Output of a DFT surrogate for possibly hypothetical materials (not simulated directly)

[ML-DFT (r2SCAN)] La2MgAg(101) surface (P4/mmm): work function = 2.9 eV